Machine-learning estimates, not calculations

{"formula": "hexagonal YSi2 (10-10)/tetragonal MoO2 (100)", "xc": "surrogate r²SCAN+rVV10", "separation work [J m⁻²]": 1.71}